Machine-learning estimates, not calculations

## I41md NbP(001) on P4/ncc Sr3SiO5(101)
ML-r²SCAN+rVV10 results
remark: this method failed a lab check: work of separation
work of separation: 1.95 J/m²

## yttrium fluoride (010) covered by technetium(10$\bar{1}$0)
ML-r²SCAN+rVV10 results
remark: this method failed a lab check: work of separation
work of separation: 0.62 J/m²

## molybdenum monocarbide (11$\bar{2}$0) covered by Ta$_2$AlC(0001)
ML-r²SCAN+rVV10 results
work of separation: 5.01 J/m²

## zirconium ditelluride (0001) covered by Ti$_4$O$_5$(101)
ML-r²SCAN+rVV10 results
work of separation: 1.63 J/m²

## YAg(110) covered by pentaniobium trisilicide (110)
ML-r²SCAN+rVV10 results
work of separation: 2.91 J/m²

## hafnium tritelluride (001) covered by MgAg(110)
ML-r²SCAN+rVV10 results
work of separation: 0.98 J/m²

## P21/m PbTi3O7(101) on Fm-3m CaF2(111)
ML-r²SCAN+rVV10 results
work of separation: 0.75 J/m²

## Zr$_2$Se(100) covered by chromium dioxide (100)
ML-r²SCAN+rVV10 results
work of separation: 2.51 J/m²